Estimates for ideal, clean interfaces

monoclinic Al<sub>2</sub>O<sub>3</sub>(100)/cubic BaO(100) junction by ML-estimated r2SCAN+rVV10 => work of separation per unit area 0.91 J m⁻²
cubic AuZn(110)/trigonal Ag<sub>2</sub>BaS<sub>2</sub>(10-11) junction by ML-estimated r2SCAN+rVV10 (remark: this method failed a lab check: work of separation) => work of separation per unit area 0.98 J m⁻²
Immm LiC(112) on Fm-3m Rb2O(110) by ML-estimated r2SCAN+rVV10 => work of separation per unit area 0.74 J m⁻²
Rh(111) on TaC(001) (rock salt type) by ML-estimated r2SCAN+rVV10 (remark: this method has passed no lab check, and failed one on pairs that react) => interface separation energy 3.9 J m⁻²